Task: estimate the ML-r²SCAN+rVV10 result for CsNdS2 in R-3m.
Answer: electron effective mass 0.51 m_e

Q: What does ML-r²SCAN+U give for RhV3O6 in R3?
A: The electron effective mass is 5.5 m_e.

Task: estimate the ML-r²SCAN+rVV10 result for Cs2BeSe2 in Ibam.
Answer: electron effective mass 0.36 m_e

Q: What does ML-r²SCAN+rVV10 give for BaGdAgSe2S in Cmcm?
A: The electron effective mass is 0.71 m_e.

Q: What does ML-r²SCAN+rVV10 give for Se6H6Li2O6 in C2/m?
A: The electron effective mass is 0.67 m_e.

Task: estimate the ML-r²SCAN result for SrCa2Cd2As2Se2 in Cmmm.
Answer: electron effective mass 0.210 m_e

Q: What does ML-r²SCAN+rVV10 give for C18H16N2O6 in P-1?
A: The electron effective mass is 5.3 m_e.

Q: What does ML-r²SCAN+rVV10 give for C3S8 in P-1?
A: The electron effective mass is 2.11 m_e.